Estimated by a model fitted to DFT

formula, theory, interfacial work of separation [J/m²]
F-43m ZnTe(111)B on F-43m CuI(111)B, estimated r2SCAN+rVV10, 0.3